- Rh9Pb6Se4S2 in C2221: ML-r²SCAN resistivity at 300 K 126 μΩ cm
- Cu6Zn5Al in Cmmm: ML-GGA-PBEsol resistivity at 300 K 4.49 μΩ cm
- Ni3Te2 in R32: ML-PBEsol + SOC resistivity at 300 K 15.4 μΩ cm
- Ca8Pd2Bi in Amm2: ML-PBEsol + SOC resistivity at 300 K 61 μΩ cm
- Te9IrOsRu3 in Pnma: ML-r²SCAN resistivity at 300 K 85 μΩ cm
- Mg3Al3Ge2Au4 in P1: ML-r²SCAN resistivity at 300 K 18.1 μΩ cm
- C3TaN4 in F-43m: ML-r²SCAN resistivity at 300 K 79 μΩ cm
- Cs4Ga in I4/m: ML-GGA-PBEsol resistivity at 300 K 51 μΩ cm
- AuAl2 (gold dialuminide) in Fm-3m: ML-r²SCAN resistivity at 300 K 5.7 μΩ cm
- LaFeGe2 in P-1: ML-r²SCAN resistivity at 300 K 104 μΩ cm
- Cu6Sn5 in C2/m: ML-r²SCAN resistivity at 300 K 11.9 μΩ cm
- Al2ZnIn in Cc: ML-r²SCAN resistivity at 300 K 7.4 μΩ cm
- Sc2MgSnC in P4/mmm: ML-GGA-PBEsol resistivity at 300 K 31.6 μΩ cm
- SrRh2B2 in Fddd: ML-r²SCAN resistivity at 300 K 35.9 μΩ cm
- Ni2Ir6Rh in Cmcm: ML-GGA-PBEsol resistivity at 300 K 22.7 μΩ cm
- Co7Ga2 in P-3m1: ML-GGA-PBEsol resistivity at 300 K 10.7 μΩ cm